{"formula": "Ga2S5", "sg": "Cmc21", "xc": "ML-r2SCAN+rVV10 and r2SCAN", "largest shear component of the piezoelectric strain tensor [pC/N]": 32.4}
{"formula": "Ba2CoSi2O7", "sg": "P-421m", "xc": "ML-r2SCAN+U and HSE06", "largest shear component of the piezoelectric strain tensor [pC/N]": 1.92}
{"formula": "VWGaO₆", "sg": "Pc", "xc": "ML-r2SCAN+U and HSE06", "largest shear component of the piezoelectric strain tensor [pC/N]": 3.7}
{"formula": "Be2TeS", "sg": "P-4m2", "xc": "ML-r2SCAN", "largest shear component of the piezoelectric strain tensor [pC/N]": 4.6}
{"formula": "GdSrSiH", "sg": "P3m1", "xc": "ML-r2SCAN", "largest shear component of the piezoelectric strain tensor [pC/N]": 8.3}
{"formula": "Na3Sr3GaAs4", "sg": "P63mc", "xc": "ML-r2SCAN+rVV10 and r2SCAN", "largest shear component of the piezoelectric strain tensor [pC/N]": 10.9}
{"formula": "Zn₂HgBeS₄", "sg": "I-42m", "xc": "ML-r2SCAN", "largest shear component of the piezoelectric strain tensor [pC/N]": 5.5}
{"formula": "ZnSrBaSbAs", "sg": "Cmc2₁", "xc": "ML-r2SCAN+rVV10 and r2SCAN", "largest shear component of the piezoelectric strain tensor [pC/N]": 20.2}
{"formula": "Na3Sr3Al2SbAs4", "sg": "I212121", "xc": "ML-r2SCAN+rVV10 and r2SCAN", "largest shear component of the piezoelectric strain tensor [pC/N]": 6.6}
{"formula": "NaLi2VO4", "sg": "I-42m", "xc": "ML-r2SCAN+U and HSE06", "largest shear component of the piezoelectric strain tensor [pC/N]": 21.9}
{"formula": "SnP₂Se₆", "sg": "R3", "xc": "ML-r2SCAN+rVV10 and r2SCAN", "largest shear component of the piezoelectric strain tensor [pC/N]": 8.4}
{"formula": "SnCd₂SiAs₄", "sg": "I-4", "xc": "ML-r2SCAN", "largest shear component of the piezoelectric strain tensor [pC/N]": 3.5}
{"formula": "MgBaO2", "sg": "Pmc21", "xc": "ML-r2SCAN", "largest shear component of the piezoelectric strain tensor [pC/N]": 23.0}
{"formula": "HfLi₄S₄", "sg": "I-42m", "xc": "ML-r2SCAN", "largest shear component of the piezoelectric strain tensor [pC/N]": 9.9}
{"formula": "SnSeS", "sg": "P3m1", "xc": "ML-r2SCAN+rVV10 and r2SCAN", "largest shear component of the piezoelectric strain tensor [pC/N]": 6.4}
{"formula": "Ca2CdSi2O7", "sg": "I4mm", "xc": "ML-r2SCAN", "largest shear component of the piezoelectric strain tensor [pC/N]": 11.3}